Machine-learning estimates, not calculations

estimated r2SCAN+rVV10 run on film of ScNi2(111) on Sb(0001) finished: interface separation energy = 2.1 J/m²
estimated r2SCAN+rVV10 run on film of cubic TaN(100) on cubic GeTe(110) (remark: this method failed a lab check: work of separation) finished: interface separation energy = 1.3 J/m²
estimated r2SCAN+rVV10 run on film of PtGe2(110) on Th2N2Te(103) (remark: this method failed a lab check: work of separation) finished: interface separation energy = 1 J/m²
estimated r2SCAN+rVV10 run on film of BaPd(010) on ZrB2(11-20) finished: interface separation energy = 1.8 J/m²
estimated r2SCAN+rVV10 run on film of SnF4(001) on LaAsTe(001) finished: interface separation energy = 0.7 J/m²
estimated r2SCAN+rVV10 run on film of ZrGe(001) on MgTe2O5(010) (remark: this method failed a lab check: work of separation) finished: interface separation energy = 1.1 J/m²
estimated r2SCAN+rVV10 run on film of TaRu(110) on Mo2N(001) finished: interface separation energy = 4.5 J/m²
estimated r2SCAN+rVV10 run on film of YGe(001) on VH2(110) finished: interface separation energy = 1.9 J/m²